All values below are estimates from a machine-learned model of what the named method would give, not calculations or measurements. Some random noise has been added.

With ML-r2SCAN+rVV10, the relaxed separation work for the Cr(110)/rock salt-structured VC(001) boundary decorated with N at a coverage of 0.83 ML (remark: this method has passed no lab check, and failed one on pairs that react) is 0.7 J/m^2.
For the Pd(111)/Pt-terminated delafossite-structured PtCoO₂(0001) interface after the addition of Cl at a dose of 4.2e14 cm^-2 (remark: this method has passed no lab check, and failed one on pairs that react), we find the ML-r2SCAN+rVV10 separation energy per unit area (after relaxation, impurity kept on the side that minimizes the energy) to be 1.9 J/m^2.
In the ML-DFT-r2SCAN description of an interface holding an amount of H equivalent to 2/3 ML between Mo(110) and bixbyite-structured Sc₂O₃(110) (remark: not checked against measurements), the film-substrate work of separation (including relaxation, with the impurity remaining on the surface where it is more stable) is 0.9 J/m^2.
Within the ML-r2SCAN+rVV10 approximation, the relaxed work of separation (cost per unit area of detaching the film, with the impurity on the more favourable face) for the Sn(100)/W-terminated CuAl2-structured W₂B(001) boundary decorated with a sheet density of 7.6e14 N atoms per cm² (remark: this method has passed no lab check, and failed one on pairs that react) takes the value about 1.17 J/m^2.
Note that the ML-DFT-r2SCAN relaxed film-substrate work of separation for an overlayer of Sb(0001) on cubic perovskite-structured KMgF₃(110) with a sheet density of 9.8e14 Mn atoms per cm² at the buried interface (remark: not checked against measurements) is 0.32 J/m^2.
For the Pd(111)/SiO₂(101) (α-cristobalite type) stack with an amount of Cl equivalent to 0.33 ML between the layers (remark: not checked against measurements), the interfacial work of separation (both surfaces relaxed, impurity retained by the one that binds it more strongly) expected from ML-DFT-r2SCAN is 0.2 J/m^2.
With the ML-DFT-r2SCAN functional, the work of separation (relaxed separated slabs minus the joined interface, per unit area, with the impurity on its preferred side) for the Au(111)/SiC(110) (zinc blende type) junction incorporating Mn impurities at 7.5e14 cm⁻² (remark: not checked against measurements) works out to 2.0 J/m^2.
If ML-DFT-r2SCAN is used for a layer of Cu(111) on a substrate of Ta-terminated ε-Fe2N-structured Ta₂N(0001) with a sheet density of 1.4e15 H atoms per cm² sandwiched between them (remark: not checked against measurements), the resulting relaxed interfacial work of separation is about 1.6 J/m^2.
For a film of Ca(111) on aluminium diboride-structured ScB₂(10-11) with N at 5.6 atoms per nm² at the interface (remark: this method has passed no lab check, and failed one on pairs that react), the ML-r2SCAN+rVV10 interfacial work of separation (both surfaces relaxed, impurity retained by the one that binds it more strongly) is 2.7 J/m^2.
